Surrogate-model predictions for materials that may not exist:

With ML-PBEsol+U, we obtain for ScCr2Bi3WO12 [I4/mmm, tetragonal] a static dielectric constant of 72.
Calculations on K2Ca3I8 [R-3m, rhombohedral] with ML-HSE06 yield a static dielectric constant of 5.75.
With ML-r2SCANh, we obtain for Ac12TiO20 [I23, cubic] a static dielectric constant of 20.6.
With ML-r2SCAN, we obtain for Cs3NbH8 [P1, triclinic] a static dielectric constant of 7.4.
With ML-r2SCAN, we obtain for Na2BeB2O5 [C2/c, monoclinic] a static dielectric constant of 5.70.
With ML-r2SCAN, we obtain for Sr7Ca5Si4Ge2 [R-3m] a static dielectric constant of 29.4.
Calculations on NaYMgF6 [P3, trigonal] with ML-r2SCAN yield a static dielectric constant of 9.2.
Calculations on Ra4MnBiO8 [Cmmm, orthorhombic] with ML-r2SCAN+U and HSE06 yield a static dielectric constant of 25.7.
Calculations on AgF (argentous fluoride) [P63mc, hexagonal] with ML-r2SCAN yield a static dielectric constant of 8.8.
Calculations on BaRa2Hf3N6 [Cmce] with ML-r2SCAN yield a static dielectric constant of 32.4.
With ML-r2SCAN, we obtain for zinkosite (zinc(II) sulfate) a static dielectric constant of 10.0.
With ML-r2SCAN, we obtain for Na2ZnBr4 [Pnma, orthorhombic] a static dielectric constant of 5.20.
Calculations on Ca2LaMoO5N [Cmc21] with ML-r2SCAN, with HSE06's ε∞ yield a static dielectric constant of 11.1.
With ML-r2SCAN, we obtain for K3LuO3 [P21/c, monoclinic] a static dielectric constant of 8.3.
Calculations on Ca2CuSn2O7 [R3m, rhombohedral] with ML-r2SCAN and HSE06 yield a static dielectric constant of 11.9.
With ML-r2SCAN+U+rVV10 and HSE06, we obtain for NiI2O8 [C2/m] a static dielectric constant of 6.6.
With ML-r2SCAN+U and HSE06, we obtain for Mg2CoSi2O7 [P-421m, tetragonal] a static dielectric constant of 5.63.
With ML-r2SCAN, we obtain for BaNi2O3 [I41/amd] a static dielectric constant of 16.8.
Calculations on NaCl (common salt) [P1, triclinic] with ML-r2SCAN and r2SCAN+rVV10 yield a static dielectric constant of 5.62.
With ML-r2SCAN+U and HSE06, we obtain for Li2CdSi3Ni4F24 [R3, rhombohedral] a static dielectric constant of 5.16.
With ML-r2SCAN, we obtain for orthorhombic dicalcium germanide a static dielectric constant of 24.9.
Calculations on Li3Mn2Al3O8 [R-3m] with ML-r2SCAN+U and HSE06 yield a static dielectric constant of 12.6.
Calculations on Rb2Mg2Be2ZnTe6 [Cc, monoclinic] with ML-r2SCAN and r2SCAN+rVV10 yield a static dielectric constant of 9.1.
Calculations on Ba6Ca4V6O25 [P-3, trigonal] with ML-PBEsol+U yield a static dielectric constant of 14.9.